Learned estimates of DFT results for known or invented materials (not calculations).

tetragonal Zn3P2(100) on rhombohedral double perovskite Ba2BiSbO6(11-20); ML-r2SCAN+rVV10 with HSE06 band edges; barrier height for holes going from the film to the substrate 1.47 eV
trigonal CaMg2N2(10-11) on rhombohedral Sr2NBr(0001); ML-r2SCAN+rVV10 with HSE06 band edges; barrier height for holes going from the film to the substrate 2.00 eV
cubic NaBr(100) on cubic TiNiSn(100), lattice match 2; ML-r2SCAN+rVV10 with HSE06 band edges; barrier height for holes going from the film to the substrate -3.97 eV
rhombohedral Al2O3(01-12) on cubic PrN(100); ML-r2SCAN+rVV10 with HSE06 band edges (remark: 4f levels left out); barrier height for holes going from the film to the substrate -3.05 eV
trigonal Se(10-10) on wurtzite-stannite Cu2CdSiS4(110); ML-r2SCAN+rVV10 with HSE06 band edges; barrier height for holes going from the film to the substrate -0.10 eV
hexagonal MnTe(0001) on orthorhombic Te2SO7(110); ML-r2SCAN+rVV10 with HSE06 band edges; barrier height for holes going from the film to the substrate 2.89 eV
cubic RbBr(100) on rhombohedral B(11-20), lattice match 2; ML-r2SCAN+rVV10 with HSE06 band edges; barrier height for holes going from the film to the substrate -3.78 eV
cubic Rb2Se(111) on orthorhombic CdP2(010); ML-r2SCAN+rVV10 with HSE06 band edges; barrier height for holes going from the film to the substrate -0.75 eV
F-43m GaN(100) on Pnma YScO3(001), fit 2; ML-r2SCAN+rVV10 with HSE06 band edges; barrier height for holes going from the film to the substrate 1.46 eV
cubic InSb(110) on rhombohedral Sb2Te2Se(0001); ML-r2SCAN+rVV10 with HSE06 band edges; barrier height for holes going from the film to the substrate 0.27 eV
monoclinic As2Te3(201) on cubic InP(100); ML-r2SCAN+rVV10 with HSE06 band edges; barrier height for holes going from the film to the substrate 0.10 eV
I-42d CdSiAs2(101) on I-42d CuInSe2(110); ML-r2SCAN+rVV10 with HSE06 band edges; barrier height for holes going from the film to the substrate 0.17 eV
Fm-3m Na2S(110) on P213 RuSi(110), fit 2; ML-r2SCAN+rVV10 with HSE06 band edges; barrier height for holes going from the film to the substrate -2.58 eV
Cmcm InBr(111) on Fd-3m Si(100), fit 3; ML-r2SCAN+rVV10 with HSE06 band edges; barrier height for holes going from the film to the substrate -0.01 eV
I-42d MgGeAs2(001) on P42/nmc HfO2(100), fit 2; ML-r2SCAN+rVV10 with HSE06 band edges; barrier height for holes going from the film to the substrate 3.81 eV
trigonal Sm2O2S(01-11) on cubic SrF2(110); ML-r2SCAN+rVV10 with HSE06 band edges (remark: 4f levels left out); barrier height for holes going from the film to the substrate 4.32 eV
layered LiNbO2(0001) on orthorhombic ScAlN2(100) [wurtzite (11-20)]; ML-r2SCAN+rVV10 with HSE06 band edges; barrier height for holes going from the film to the substrate 1.82 eV
rhombohedral RbDyS2(10-11) on cubic Ge(111); ML-r2SCAN+rVV10 with HSE06 band edges (remark: 4f levels left out); barrier height for holes going from the film to the substrate -2.25 eV
Pna21 ZnGeN2(100) on Pm-3m TlCl(110), fit 2; ML-r2SCAN+rVV10 with HSE06 band edges; barrier height for holes going from the film to the substrate 0.07 eV
orthorhombic Sr3GeO(100) on α-CaF2(110), lattice match 2; ML-r2SCAN+rVV10 with HSE06 band edges; barrier height for holes going from the film to the substrate 7.04 eV
rhombohedral CaMgC2O6(10-14) on monoclinic Nb2O5(100); ML-r2SCAN+rVV10 with HSE06 band edges; barrier height for holes going from the film to the substrate 0.13 eV
tetragonal AlInAs2(112) [zincblende (110)] on rhombohedral KLaO2(10-14); ML-r2SCAN+rVV10 with HSE06 band edges; barrier height for holes going from the film to the substrate 1.39 eV
cubic Si(100) on cubic Si(100), lattice match 3; ML-r2SCAN+rVV10 with HSE06 band edges; barrier height for holes going from the film to the substrate 0.02 eV
orthorhombic MgSiN2(010) on monoclinic Nb2O5(100); ML-r2SCAN+rVV10 with HSE06 band edges; barrier height for holes going from the film to the substrate 0.84 eV